| formula | theory | remark | work of separation [J/m^2] |
|---|---|---|---|
| Pm-3m SrMg(110) on I-42d CuInSe2(110) | ML-r2SCAN+rVV10 | this method failed a lab check | 1.69 |
| rhombohedral LiRhO2(0001) covered by hexagonal Zr3Al3C5(0001) | ML-r2SCAN+rVV10 | this method failed a lab check | 2.03 |
| bcc W(111) covered by orthorhombic Cu3Sn(001), coincidence cell 3 | ML-r2SCAN+rVV10 | this method failed a lab check | 3.51 |
| P4/nmm NdOBr(001) on F-43m GaAs(110) | ML-r2SCAN+rVV10 | this method failed a lab check | 0.20 |
| cubic InP(111)B covered by cubic LiCl(100) | ML-r2SCAN+rVV10 | this method failed a lab check | 0.36 |
| monoclinic Y2SiO5(10-1) covered by hexagonal Nd(0001) | ML-r2SCAN+rVV10 | this method failed a lab check | 1.42 |
| tetragonal HfO2(001) covered by D03 LaMg3(110), coincidence cell 2 | ML-r2SCAN+rVV10 | this method failed a lab check | 1.54 |
| Pm-3m FeCo(110) on Im-3m V(100) | ML-r2SCAN+rVV10 | this method failed a lab check | 4.43 |
| half-Heusler YPtSb(110) covered by AlB2-type YSi2(10-10) | ML-r2SCAN+rVV10 | this method failed a lab check | 1.80 |
| monoclinic HfS3(001) covered by cubic PbSe(110) | ML-r2SCAN+rVV10 | this method failed a lab check | 0.28 |
| β-BeO2H2(001) covered by monoclinic Cu2SiSe3(010) | ML-r2SCAN+rVV10 | this method failed a lab check | 0.68 |
| tetragonal CuAl2(110) covered by cubic TiC(100) | ML-r2SCAN+rVV10 | this method failed a lab check | 2.29 |
| SrAg2(011) (Imma) covered by cubic NaF(100) | ML-r2SCAN+rVV10 | this method failed a lab check | 0.50 |
| L21 Co2FeAl(100) covered by orthorhombic NiGe(001) | ML-r2SCAN+rVV10 | this method failed a lab check | 3.88 |
| tetragonal CuInSe2(110) covered by trigonal Ac2O3(0001) | ML-r2SCAN+rVV10 | this method failed a lab check | 0.82 |
| Pm-3m Sr3SnO(110) on Cmc21 BaMgF4(010) | ML-r2SCAN+rVV10 | this method failed a lab check | 0.56 |